Neural-network predictions for known or invented materials (not calculations):

compound	theory	volumetric mass density [g cm⁻³]
amorphous Sb24Ge15As6Te40Se15	an ML model of a learned potential	5.50
non-crystalline Si₀.₉₃Ti₀.₀₇O₁.₄₃N₀.₃₈	an ML model of a learned potential	2.46
non-crystalline Si₀.₄₈Sc₀.₂₆Mg₀.₂₆O₀.₉₀₈N₀.₄₆₈	an ML model of a learned potential	3.06
amorphous Al61Y21As18 oxide	an ML model of a learned potential	3.68
non-crystalline (La₂O₃)₀.₃₅₁(SrO)₀.₄₇₃(SiO₂)₀.₁₇₆	an ML model of a learned potential	5.11
non-crystalline Si₀.₇₇Ti₀.₁₆La₀.₀₇O₁.₀₈₇N₀.₅₈₅	an ML model of a learned potential	3.07
amorphous Y53Se47 oxynitride with 28% N	an ML model of a learned potential	4.77
non-crystalline Si₀.₇₇La₀.₂₃O₁.₁₆₉N₀.₄₇₇	an ML model of a learned potential	3.61
amorphous Si64Sc21Ti15 oxynitride with 29% N	an ML model of a learned potential	2.95
non-crystalline (SrO)₀.₅₂(SiO₂)₀.₃₂₄(Al₂O₃)₀.₁₅₆	an ML model of a learned potential	3.54
amorphous Al60Zr20Sc12As8 oxide	an ML model of a learned potential	3.70
amorphous Al₀.₄₂Si₀.₃₃Y₀.₂₅O₁.₁₉N₀.₃₂	an ML model of a learned potential	3.50
non-crystalline Ga₁₅Si₂₅Sb₁₆Se₄₄ (at.%)	an ML model of a learned potential	4.32
amorphous As15Si6Ge3Se76	an ML model of a learned potential	3.95
amorphous Y₂O₃-MgO-Ta₂O₅ (molar ratio 40.1:54:5.8)	an ML model of a learned potential	4.86
non-crystalline Ge₃₂Se₅₄S₁₄ (at.%)	an ML model of a learned potential	3.64